| Crystal | Theory | Remark | Result |
|---|---|---|---|
| a-Cu<sub>0.77</sub>Al<sub>0.16</sub>B<sub>0.07</sub> | ML-r²SCAN | a learned potential made the glass; the modulus is about 15% above a fully relaxed glass's | Young's modulus of elasticity 98 GPa |
| melt-quenched amorphous Al<sub>0.71</sub>Hf<sub>0.26</sub>Ti<sub>0.03</sub>O<sub>1.645</sub> | ML-r2SCAN+rVV10 | a learned potential made the glass | formation energy relative to the pure elements -3.37 eV per atom |
| amorphous Si46Mg44Ta10 oxide | ML-r²SCAN | a learned potential made the glass | energy of formation (E<sub>form</sub>) -2.93 eV per atom |
| melt-quenched amorphous Al<sub>0.76</sub>Ge<sub>0.24</sub>O<sub>1.62</sub> | an ML model of a learned potential | - | specific mass 3.23 g/cc |